Estimates for ideal, clean interfaces

## Pm-3m YMg(110) on P6/mmm LaZn5(0001)
surrogate r2SCAN+rVV10 results
ideal work of separation (W_sep): 2.59 J/m^2

## P63/mcm Zr5Si3(10-10) on Pm-3m SrTl(100)
surrogate r2SCAN+rVV10 results
ideal work of separation (W_sep): 2.37 J/m^2

## cubic HoTl(111) grown on cubic Na₂S(111)
surrogate r2SCAN+rVV10 results
remark: this method failed a lab check: work of separation
ideal work of separation (W_sep): 0.7 J/m^2

## 413 MAX phase AlTi₄N₃(0001) grown on cubic ScS(100)
surrogate r2SCAN+rVV10 results
ideal work of separation (W_sep): 2.44 J/m^2

## hexagonal Zr₅Si₃(101̄0) grown on orthorhombic Si₂CN₄(100)
surrogate r2SCAN+rVV10 results
remark: this method failed a lab check: work of separation
ideal work of separation (W_sep): 2.46 J/m^2

## P63/m Nb3S4(11-20) on Fm-3m ThO2(110)
surrogate r2SCAN+rVV10 results
remark: this method failed a lab check: work of separation
ideal work of separation (W_sep): 0.72 J/m^2

## tetragonal TaO₂(110) grown on tetragonal SrS₂(112)
surrogate r2SCAN+rVV10 results
remark: this method failed a lab check: work of separation
ideal work of separation (W_sep): 1.56 J/m^2

## rhombohedral LaCuO₃(112̄0) grown on cubic YIr₂(100)
surrogate r2SCAN+rVV10 results
ideal work of separation (W_sep): 3.3 J/m^2

## trigonal SiTe₂(011̄1) grown on hexagonal LaGa₂(0001)
surrogate r2SCAN+rVV10 results
ideal work of separation (W_sep): 2.26 J/m^2

## P42/mnm SnO2(110) on Fm-3m CeO2(110)
surrogate r2SCAN+rVV10 results
ideal work of separation (W_sep): 1.3 J/m^2

## cubic Fe(110) grown on cubic LuMg(111)
surrogate r2SCAN+rVV10 results
ideal work of separation (W_sep): 3.06 J/m^2

## P6/mmm TaB2(10-11) on R-3m RbSmSe2(0001)
surrogate r2SCAN+rVV10 results
remark: this method failed a lab check: work of separation
ideal work of separation (W_sep): 0.34 J/m^2

## cubic TaIr₃(100) grown on cubic ZnS(110)
surrogate r2SCAN+rVV10 results
remark: this method failed a lab check: work of separation
ideal work of separation (W_sep): 2.36 J/m^2

## Ru(0001) on LaOCl(001) (matlockite structure)
surrogate r2SCAN+rVV10 results
remark: this method failed a lab check: a work of adhesion's change between two substrates
separation work: 0.86 J/m^2

## rhombohedral NiTiO₃(0001) grown on trigonal ZrS₂(0001)
surrogate r2SCAN+rVV10 results
ideal work of separation (W_sep): 0.76 J/m^2

## monoclinic CuAl(101̄) grown on α-Pa(101)
surrogate r2SCAN+rVV10 results
ideal work of separation (W_sep): 3.22 J/m^2